Output of a DFT surrogate for real and hypothetical materials (not first-principles results)

BaIr₃Ga₂ in P4mm, (101) surface / ML-r2SCAN / work function: 3.36 eV
MnTe in Fm3̄m, (100) surface / ML-r2SCAN / surface energy: 0.25 J/m2
Na₂MgTh₂Sb₄ in R3̄m / ML-HSE06 / estimated band gap: 0.76 eV
Ta2FeCoN2O12 in P-1 / ML-HSE06 / estimated band gap: 3.23 eV
La₂Pd₃NiCo₂ in P3m1 / ML-r2SCAN / estimated band gap: 0.00 eV
HgCdTeSe in R3m, Sm replacing Hg / ML-r2SCAN+rVV10 with HSE06 band edges (remark: further charges may be stable; 4f levels left out) / transition level above valence band (+1/0): 0.36 eV
hexagonal TaB₂(101̄1)/rhombohedral Al₂O₃(0001) stack, fit 2 / ML-r2SCAN+rVV10 with HSE06 band edges (remark: this method failed a lab check) / electron barrier: 4.74 eV
BaZnTeSe in Pmn2₁, temperature: 300 K / ML-r2SCAN / isotopically pure lattice thermal conductivity: 1.11 W/(m K)
amorphous Sn41Zn36Zr23 oxide / ML-r2SCAN (remark: a learned potential made the glass) / static dielectric constant: 16.5
CaMg₁₁In in C2/m / ML-r2SCAN / bulk modulus: 38.7 GPa
Ge/Si0.40625Ge0.59375 on Si0.78125Ge0.21875(001) / ML-HSE06 + spin-orbit coupling (remark: this method failed a lab check) / hole barrier from the first layer into the second: 0.44 eV
Al₀.₄₃₇₅Ga₀.₅₆₂₅Sb/In₀.₉₃₇₅Al₀.₀₆₂₅As₀.₃₁₂₅P₀.₆₈₇₅ heterostructure, strained to AlSb (110) / ML-HSE06 + spin-orbit coupling (remark: this method failed a lab check) / electron barrier from the first layer into the second: -1.06 eV
film of cubic HfRu(110) on cubic LaAlO₃(110), fit 2 / ML-r2SCAN+rVV10 (remark: this method failed a lab check) / work of separation: 2.29 J/m²
Fe₆SrWS₈ in P4̄m2, (001) surface / ML-r2SCAN / surface energy: 0.35 J/m2
Fr₂MgZrO₄ in I4̄ / ML-PBE0 / estimated band gap: 5.53 eV
In₀.₅Ga₀.₅As₀.₁₈₇₅P₀.₈₁₂₅/In₀.₁₈₇₅Ga₀.₈₁₂₅As₀.₈₁₂₅P₀.₁₈₇₅ heterostructure, strained to In₀.₂₉₇Ga₀.₇₀₃As (110) / ML-HSE06 + spin-orbit coupling (remark: this method failed a lab check) / electron barrier from the first layer into the second: -0.20 eV
Hf₃Rh₄Zn in R3̄m, (0001) surface / ML-r2SCAN / surface energy: 1.69 J/m2
LaGaGeTe₂S₃ in P2₁ / ML-HSE06 / estimated band gap: 1.70 eV
Y₃Nb₃Zn₅SiC₃ in P4₂/m / ML-r2SCAN / energy of formation: -0.49 eV/atom
CsLiCdBr4 in P21/m / ML-r2SCAN+rVV10 / hole mass: 1.53 m_e
Nb₆IrGa in Pm3̄, (110) surface / ML-r2SCAN / surface energy: 2.68 J/m2
BiVO3 in P21/c / ML-r2SCAN+U (remark: without LO-TO splitting) / top optical phonon: 655 cm-1
Sn(100) on an orthorhombic perovskite-type YAlO₃(100) substrate / ML-r2SCAN+rVV10 (remark: this method failed a lab check) / work of separation: 0.74 J/m²
MgFeO₂ in R3c / ML-r2SCAN+U / estimated band gap: 2.38 eV